Estimated by a model fitted to DFT

Within ML-predicted r2SCAN, Mo atom at an interstitial site with charge +3 in SiC [P63mc] (4H) is found to have an energy barrier for diffusion (excluding formation) of 2.73 eV.
Y on Hf's site next to a vacancy of Hf in m-HfO2 was studied in ML-estimated HSE06, where its binding energy associated with Y_Hf(-1) + v_Hf(+1) → Y_Hf–v_Hf(0) equals 0.67 eV.
Within surrogate r2SCAN, substitutional C on the Te sublattice diffusing with a Te vacancy in the -2 charge state in CdTe (zinc-blende) is found to have an activation energy for migration of 1.89 eV.
Within ML-predicted HSE06, a Cu_i interstitial beside Be replacing a Hf atom in hafnon, HfSiO4 (remark: shallow levels aren't counted) is found to have a transition level for -1/-3 relative to the VBM of 6.77 eV.
The K_i-Si_i complex in diamond cubic Si was studied in ML-HSE06, where its binding energy for K_i(+1) + Si_i(-1) + e⁻ → K_i–Si_i(-1) equals 1.2 eV.
An extra O atom between lattice sites and the B_Si substitutional defect side by side in α-quartz SiO2 was studied in ML-HSE06, where its pair binding energy for a Fermi level at mid-gap equals 0.64 eV.
Within estimated HSE06, Al at a site normally held by Ca next to Li at an interstitial site in CaF2 [Fm-3m] is found to have a binding energy for Al_Ca(-1) + Li_i(+1) → Al_Ca–Li_i(0) of 1.48 eV.
Within ML-predicted HSE06, a complex of the C-on-O substitution and O at an interstitial site at nearest-neighbour separation in β-Ga2O3 is found to have a fixed-charge binding energy (q = +4) of 2.53 eV.
The K_i-Zr_i pair in Hf0.5Zr0.5O2 in hafnia's polar orthorhombic form, with Hf and Zr in alternate (001) planes was studied in ML-HSE06 (remark: shallow levels aren't counted), where its depth of the +5/+3 level below the CBM equals 2.17 eV.
The V_Al-C_i complex in θ-Al2O3 was studied in surrogate HSE06, where its binding energy (Fermi level at the conduction band's bottom) equals -1.56 eV.
The zinc vacancy paired with an interstitial vanadium atom in InGaZnO4 (IGZO) [P2/m, monoclinic] (alloy with ordered site occupancy) was studied in ML-predicted DFT-HSE06, where its association energy for V_{Zn}′ + vanadium_{i}^{•••} -> (V_{Zn}-vanadium_{i})^{••} (isolated defects minus complex) equals 3.71 eV.
Within estimated HSE06, a Sb_Ga substitution paired with a Fe_i interstitial in wurtzite GaN is found to have a pair binding energy for a Fermi level at mid-gap of -1.05 eV.
Within ML-predicted HSE06, substitutional Ba on the Al sublattice diffusing with a Al vacancy in charge state -4 in AlAs (zinc-blende) is found to have a migration barrier of 2.4 eV.
Within ML-estimated HSE06, the Sn-on-Ti substitution directly beside substitutional Ta on the Ti site in anatase TiO2 is found to have a binding energy (positive if they attract) (Fermi level at mid-gap) of -0.04 eV.
Ta on Sn's site next to interstitial Li in litharge-type SnO was studied in ML-predicted HSE06, where its binding energy, neutral complex from neutral partners equals -0.18 eV.
Within ML-estimated r2SCAN, the interstitial Ru atom in the 0 charge state in bulk 2H-MoS2 is found to have an energy barrier for diffusion (excluding formation) of 1.32 eV.
Beryllium at a zirconium site next to tungsten on the zirconium site in monoclinic ZrO2 was studied in estimated HSE06, where its Fermi-level-dependent binding energy at mid-gap equals 1.27 eV.
The S_O-S_O complex in bixbyite In2O3 was studied in ML-HSE06 (remark: shallow levels aren't counted), where its ε(+6/+4) above the valence band maximum equals 0.43 eV.
Within ML-predicted HSE, the complex formed by a vanadium interstitial and Si-site P in beta-Si3N4 [P63/m] is found to have a pairing energy (energy released on pairing) for (P_Si-vanadium_i)[+3] from P_Si[+1] + vanadium_i[+2] of -1.28 eV.
Sr substituting for Al in the first coordination shell of a single Lu atom replacing Al in rhombohedral LaAlO3 [R-3c] was studied in estimated HSE06, where its complex binding energy, Lu_Al(0) + Sr_Al(+1) → Lu_Al–Sr_Al(+1) equals 0.14 eV.
Within ML-estimated HSE06, a nearest-neighbor pair of an O interstitial and Ge in place of one Al atom in wurtzite AlN (remark: shallow levels aren't counted) is found to have a distance of the -1/-3 level below the conduction band of 0.22 eV.
Within estimated HSE06, the Nb_Ga substitutional defect and the O-on-As substitution on neighbouring sites in zinc-blende GaAs [F-43m] is found to have a E_B (neutral) of 0.93 eV.
Within estimated HSE06, S on P's site next to interstitial Be in zinc-blende GaP [F-43m] is found to have a binding energy in the neutral charge state of 0.32 eV.
Interstitial sulfur diffusion in InP [F-43m] (zinc-blende, charge +1) was studied in surrogate HSE06, where its activation energy for migration equals 1.21 eV.